Estimated by a model fitted to DFT

According to ML-r2SCAN+rVV10, Ti$_{2}$InN(0001) on ZrSiSe(001) has an interfacial work of separation of 2.71 J/m^2. At the ML-r2SCAN+rVV10 level, Rb$_{2}$PtC$_{2}$(10$\bar{1}$0) on CuCl(110) shows an interfacial work of separation of 0.49 J/m^2. According to ML-r2SCAN+rVV10, P63/mcm Hf5Ge3(10-10) on F-43m YNiBi(110) (remark: this method failed a lab check: work of separation) has an interfacial work of separation of 2.73 J/m^2. At the ML-r2SCAN+rVV10 level, ScNi$_{2}$(111) on Cu$_{2}$CdGeSe$_{4}$(001) (remark: this method failed a lab check: work of separation) shows an interfacial work of separation of 2.63 J/m^2. According to ML-r2SCAN+rVV10, Fd-3m C(100) on P-3m1 MgBe2N2(0001) has an interfacial work of separation of 2.96 J/m^2. According to ML-r2SCAN+rVV10, Pm-3n Nb3Sn(110) on P-62m TaN(10-10) has an interfacial work of separation of 4.53 J/m^2. At the ML-r2SCAN+rVV10 level, Fm-3m Fe3Al(100) on P63/mmc Hf3Al3C5(0001) shows an interfacial work of separation of 3.34 J/m^2. At the ML-r2SCAN+rVV10 level, cubic HfO$_{2}$(111) on ZnO(0001)A shows an interfacial work of separation of 1.97 J/m^2. According to ML-r2SCAN+rVV10, Pnna BiNbO4(010) on Fm-3m Na2Te(111) has an interfacial work of separation of 0.82 J/m^2. At the ML-r2SCAN+rVV10 level, Pd(100) on MgSiAs$_{2}$(001) (remark: this method failed a lab check: work of separation) shows an interfacial work of separation of 3.38 J/m^2. According to ML-r2SCAN+rVV10, PdCu$_{3}$(110) on Zr$_{3}$Si(100) has an interfacial work of separation of 4.05 J/m^2. At the ML-r2SCAN+rVV10 level, ScB$_{2}$(10$\bar{1}$1) on Bi$_{2}$Te$_{3}$(0001) (remark: this method failed a lab check: work of separation) shows an interfacial work of separation of 0.91 J/m^2. At the ML-r2SCAN+rVV10 level, Bi$_{2}$Ir$_{2}$O$_{7}$(111) on RbNdO$_{2}$(0001) (remark: this method failed a lab check: work of separation) shows an interfacial work of separation of 0.96 J/m^2. At the ML-r2SCAN+rVV10 level, Cr$_{3}$Si(100) on MoSi$_{2}$(001) shows an interfacial work of separation of 4.29 J/m^2. At the ML-r2SCAN+rVV10 level, Rh$_{2}$P(110) on LaZn(110) shows an interfacial work of separation of 3.22 J/m^2. According to ML-r2SCAN+rVV10, CoGe$_{2}$(110) on IrO$_{2}$(101) has an interfacial work of separation of 2.79 J/m^2. According to ML-r2SCAN+rVV10, P6/mmm SrPd5(11-21) on P63mc MgTe(10-10) (remark: this method failed a lab check: work of separation) has an interfacial work of separation of 1.48 J/m^2. According to ML-r2SCAN+rVV10, P63/mmc Lu(10-11) on P6/mmm ScB2(10-11) has an interfacial work of separation of 2.83 J/m^2. At the ML-r2SCAN+rVV10 level, Pd$_{4}$Se(001) on Cr$_{3}$C(011) shows an interfacial work of separation of 4.33 J/m^2. At the ML-r2SCAN+rVV10 level, Ti$_{2}$O(0001) on ZrGe$_{2}$(010) shows an interfacial work of separation of 4.7 J/m^2. At the ML-r2SCAN+rVV10 level, Gd$_{2}$BiO$_{2}$(103) on Lu(0001) shows an interfacial work of separation of 2.38 J/m^2. According to ML-r2SCAN+rVV10, I4/mcm CuAl2(110) on P-1 Fe3Al2Si3(001) (remark: this method failed a lab check: work of separation) has an interfacial work of separation of 3.35 J/m^2. At the ML-r2SCAN+rVV10 level, Fm-3m Li2Te(111) on R-3m MgAl2Se4(0001) shows an interfacial work of separation of 0.22 J/m^2. According to ML-r2SCAN+rVV10, F-43m GaAs(111)B on Cmc21 Cs2Se3(110) has an interfacial work of separation of 0.72 J/m^2.